Neural-network predictions for known or invented materials.

We ran ML-HSE06 on the aluminium iodate (10-10) surface (P6_3, hexagonal) (from the bulk band edges) and found that its valence band maximum below the vacuum level is 9.44 eV.
We ran ML-r²SCAN on amorphous Na26Se74 (remark: a learned potential made the glass) and found that its εs is 10.9.
When glassy SiZrBOxNy (Si:Zr:B = 78:15:7, O:N = 45:55) is calculated with ML-r2SCAN+rVV10 (remark: a learned potential made the glass), the elastic modulus (E) is 151 GPa.
We ran ML-r2SCAN+rVV10 on glassy Al0.74Ti0.15Ta0.07Te0.04O1.665 (remark: a learned potential made the glass) and found that its elastic modulus (E) is 146 GPa.